Estimates for ideal, clean interfaces

| Compound | Method | Remark | Work of separation [J m-2] |
|---|---|---|---|
| HoRh(111) with a ScPd3(111) overlayer | estimated r2SCAN+rVV10 | - | 3.2 |
| CaTe(100) with a MgCl2(0001) overlayer | estimated r2SCAN+rVV10 | - | 0.18 |
| TlSbTe2(0001) with a RuO2(100) overlayer | estimated r2SCAN+rVV10 | this method failed a lab check: work of separation | 0.66 |
| cubic CdSe(110) with a HfB2(10-11) overlayer | estimated r2SCAN+rVV10 | this method failed a lab check: work of separation | 1.41 |
| Ti2AlN(0001) with a WSi2(110) overlayer | estimated r2SCAN+rVV10 | - | 5.17 |
| Co2MnAl(100) with a TaC(100) overlayer | estimated r2SCAN+rVV10 | - | 3.16 |
| In(110) with a Ti5Se4(110) overlayer | estimated r2SCAN+rVV10 | - | 0.98 |
| Cmcm ScGe2(010) on Cmcm MgTi2O5(001) | estimated r2SCAN+rVV10 | this method failed a lab check: work of separation | 1.56 |